Values estimated by a neural network

ML-r2SCAN on a learned potential's paths predicts that O vacancy diffusion in indium gallium zinc oxide (ZnInGaO4) [R3m] (ion charge: -2, path: the easiest) has an activation barrier for hopping of 1.29 eV.
ML-r2SCAN on a learned potential's paths gives Mg vacancy diffusion in spinel magnesium orthosilicate (ion charge: 2, path: the easiest) an activation barrier for hopping of 0.73 eV.
ML-HSE06 on a learned potential's paths gives Sr vacancy diffusion in Sr8ZrTi7O24 [I4mm] (ion charge: 2, path: the easiest) an activation barrier for hopping of 3.75 eV.
ML-r2SCAN on a learned potential's paths gives N vacancy diffusion in W3SiN5 [R3m] (path: the easiest) an activation barrier for hopping of 2.75 eV.
ML-HSE06 on a learned potential's paths gives Tl vacancy diffusion in K3Tl(SeO4)2 [P-3m1] (ion charge: 2, path: the easiest) an activation barrier for hopping of 0.90 eV.
ML-r2SCAN on a learned potential's paths gives Rh vacancy diffusion in MgRh6Ge6 [Pbca] (path: the easiest) an activation barrier for hopping of 2.09 eV.
ML-r2SCAN on a learned potential's paths predicts that C migration by the vacancy mechanism in HfC [Fm-3m] (path: the easiest) has an activation barrier for hopping of 4.73 eV.
ML-HSE06 on a learned potential's paths gives migration of the Se interstitial in HgCdSe2 [P-4m2] (path: the easiest) an activation barrier for hopping of 0.22 eV.